Surrogate-model predictions

Sn on Hf's site next to interstitial Hf in monoclinic HfO2 in P21/c was studied in ML-estimated HSE06, where its stabilization energy of the pair in Sn_Hf(-2) + Hf_i(+1) → Sn_Hf–Hf_i(-1) equals 1.71 eV.

A single Zn interstitial adjacent to substitutional C on the Te site in zinc-blende ZnTe was studied in estimated HSE06, where its E_B (neutral) equals 3.96 eV.